Surrogate-model predictions

polar orthorhombic HfO2, nearest-neighbor pair of a copper atom at an interstitial site and a Re_Hf substitution / ML-estimated HSE06 (remark: shallow levels aren't counted) / energy of the -3/-4 transition above the valence band top 5.37 eV